Predictions of a model fitted to DFT

When a Rh substitutional on N in Ca$_{3}$BiN (space group Pm$\bar{3}$m, #221) (growth conditions giving the lowest defect formation energy) is calculated with ML-r²SCAN with HSE06 band edges (remark: further charges may be stable), the defect formation enthalpy with the Fermi energy at midgap is 1.90 eV. We ran ML-r²SCAN+U on Fr2KCeMnF9 (space group Cm) and found that its hole eff. mass is 17.3 m₀. When Rb3NpI2Br14 (space group Pm) is calculated with ML-r²SCAN+rVV10, the bulk modulus B is 11.5 GPa. When P42/mnm MnF2(110) on P21/m Al2O5(001) is calculated with ML-r²SCAN+rVV10 (remark: this method failed a lab check), the work of interfacial separation is 0.69 J/m^2. When Ca$_{31}$ZnO$_{32}$ (space group Pm$\bar{3}$m, #221) is calculated with ML-DFT-r2SCAN, the average linear thermal expansivity at T = 300 K is 12.2 ×10⁻⁶ K⁻¹. When Zr vacancy in CeZr3O8 (space group P-1) is calculated with ML-r²SCAN with HSE06 band edges (remark: further charges may be stable), the donor level (0/+) above E$_{v}$ is 1.32 eV. We ran ML-DFT-r2SCAN on the (31$\bar{1}$) surface plane of Zr$_{8}$N$_{5}$ (space group C2/m, #12) and found that its electron work function is 3.11 eV. We ran ML-r²SCAN+rVV10 on the (130) surface plane of MnPSe$_{3}$ (manganese phosphorus triselenide) (space group C2/m, #12) (from the bulk band edges) and found that its IP is 5.62 eV.